Surrogate-model predictions

monoclinic HfO2, complex of a N_O substitution and a Te_O substitution
functional: ML-HSE06
remark: shallow levels aren't counted
ε(+7/+5) above the valence band maximum: 0.81 eV